# Learned estimates of DFT results (not simulated directly)

We ran ML-r2SCAN on Ca3LaGa2 (Pmc21) and found that its plasma frequency is 1.68 eV.

When Sc14CrInS10 (P1) is calculated with ML-r2SCAN, the plasma frequency is 1.63 eV.

When CaScInGa (P4mm) is calculated with ML-r2SCAN, the plasma frequency is 4.45 eV.

When Hf3CuO (Cmcm) is calculated with ML-r2SCAN, the plasma frequency is 3.33 eV.

We ran ML-r2SCAN on Cu5Au5In2 (C2/m) and found that its plasma frequency is 7.18 eV.

We ran ML-r2SCAN on NbNiMg (P63/mmc) and found that its plasma frequency is 4.51 eV.

We ran ML-r2SCAN on Sc6CoSb2 (P-62m) and found that its plasma frequency is 1.96 eV.

When AmTl5Ga2SeS4 (C2/m) is calculated with ML-r2SCAN+rVV10, the plasma frequency is 0.93 eV.

We ran ML-r2SCAN on FeNiMgSb (I-4m2) and found that its plasma frequency is 3.70 eV.

When Ca3Zn4In4 (Immm) is calculated with ML-r2SCAN, the plasma frequency is 4.62 eV.

We ran ML-r2SCAN on Sr3Y5CuHg2Au4 (P4/mmm) and found that its plasma frequency is 3.86 eV.

We ran ML-r2SCAN on ScTaNb5Al8 (P-3m1) and found that its plasma frequency is 3.04 eV.

We ran ML-r2SCAN on CrTi15N16 (Im-3m) and found that its plasma frequency is 4.99 eV.

We ran ML-r2SCAN on Hf3CoSn6Au4 (C2/m) and found that its plasma frequency is 3.15 eV.

When Zr3Pd2Zn4 (Cccm) is calculated with ML-r2SCAN, the plasma frequency is 3.48 eV.

When Sc6RuIn5 (Cmmm) is calculated with ML-r2SCAN, the plasma frequency is 2.53 eV.